Machine-learning estimates, not calculations

Q: What does ML-estimated r²SCAN+rVV10 give for Pt3Sn(111) on ZnO(11−20) (wurtzite structure) (remark: this method failed a lab check: a work of adhesion's change between two substrates)?
A: The work of separation is 1.5 J/m2.

Q: What does ML-estimated r²SCAN+rVV10 give for a tetragonal V3B2(110)/cubic MgPd(100) junction?
A: The work of separation is 4.09 J/m2.

Q: What does ML-estimated r²SCAN+rVV10 give for a hexagonal Mg(10-11)/cubic Mo3Ge(100) junction?
A: The work of separation is 2.5 J/m2.

Q: What does ML-estimated r²SCAN+rVV10 give for a rhombohedral Zr3O(10-11)/cubic SrTiO3(100) junction (remark: this method failed a lab check: work of separation)?
A: The work of separation is 2.71 J/m2.

Q: What does ML-estimated r²SCAN+rVV10 give for a WC-type ZrTe(10-10)/CsCl-type TbMg(100) junction?
A: The work of separation is 2.11 J/m2.

Task: estimate the ML-estimated r²SCAN+rVV10 result for P63mc CdSe(11-20) on I-42d CdSnAs2(110).
Answer: work of separation 0.47 J/m2

Task: estimate the ML-estimated r²SCAN+rVV10 result for a proustite Ag3AsS3(11-20)/tetragonal MgH2(110) junction.
Answer: work of separation 0.92 J/m2

Task: estimate the ML-estimated r²SCAN+rVV10 result for an orthorhombic YSi(111)/PbFCl-type LaSF(001) junction (remark: this method failed a lab check: work of separation).
Answer: work of separation 0.99 J/m2

Q: What does ML-estimated r²SCAN+rVV10 give for a tetragonal SrGa4(112)/tetragonal AgLaOS(102) junction (remark: this method failed a lab check: work of separation)?
A: The work of separation is 1.01 J/m2.

Task: estimate the ML-estimated r²SCAN+rVV10 result for an orthorhombic CoB(001)/orthorhombic Ru5Si3(100) junction.
Answer: work of separation 4.72 J/m2

Q: What does ML-estimated r²SCAN+rVV10 give for a CsCl-type TbMg(111)/hexagonal SrIn2P2(0001) junction (remark: this method failed a lab check: work of separation)?
A: The work of separation is 2.18 J/m2.

Q: What does ML-estimated r²SCAN+rVV10 give for R-3m TlBiTe2(0001) on R-3m RbDyS2(0001)?
A: The work of separation is 0.51 J/m2.

Task: estimate the ML-estimated r²SCAN+rVV10 result for I4/mcm Zr2Ni(211) on Fm-3m LaSb(100).
Answer: work of separation 1.92 J/m2

Task: estimate the ML-estimated r²SCAN+rVV10 result for an orthorhombic BaCu2S2(101)/cubic Na2Se(111) junction.
Answer: work of separation 0.35 J/m2

Task: estimate the ML-estimated r²SCAN+rVV10 result for a cubic SrTl(111)/cubic YPd3(100) junction.
Answer: work of separation 2.55 J/m2

Task: estimate the ML-estimated r²SCAN+rVV10 result for a hexagonal LaCu2(10-10)/cubic LaCd(110) junction.
Answer: work of separation 2.31 J/m2